- HfO2 (Pca21), Al on Hf's site: ML-PBE0 (remark: further charges may be stable) acceptor ionization energy (0/-) 1.3 eV